Estimated by a model fitted to DFT

Formula	Functional	Work of separation [J/m²]
film of NbIr$_3$ (110) (Pm$\bar{3}$m) on W (110) (Im$\bar{3}$m)	ML-estimated r2SCAN+rVV10	5.95
film of InNbO$_4$ (110) (P2/c) on Ba$_3$SiO$_5$ (112) (I4/mcm)	ML-estimated r2SCAN+rVV10	1.23